Machine-learned estimates follow: all values approximate what the named method would give, and none is a calculation or measurement. Some random noise has been added.

For the binding energy for neutral defects (positive = bound) of Zr on Si's site next to interstitial H in diamond cubic Si (Fd-3m), surrogate hybrid DFT (HSE06) yields 1.4 eV.
With surrogate hybrid DFT (HSE06), the complex binding energy (neutral defects, > 0 is attractive) for a Co substitutional on Al paired with a Mn substitutional on La (Co_Al–Mn_La) in rhombohedral LaAlO3 is about 0.3 eV.
Surrogate DFT (r2SCAN) | Bi on the Si sublattice placed at the Er5Si3-on-Si (111) interface (remark: an idealized interface) | segregation energy (final minus initial energy as the dopant leaves the semiconductor interior for the best interface site) | -2.7 eV
The short answer is that the surrogate r²SCAN+rVV10 relaxed separation energy per unit area for Li (110) in contact with AlN (11-20) across an interface containing N at 2.8 atoms per nm² (remark: this method failed its lab check) is 2.32 J m-2.
The surrogate DFT (r2SCAN) interfacial work of separation (both surfaces relaxed, impurity retained by the one that binds it more strongly) for the TiAl (101)/CaO (001) boundary decorated with a sheet density of 8.8e14 C atoms per cm² (remark: not checked against measurements) is 0.6 J m-2.
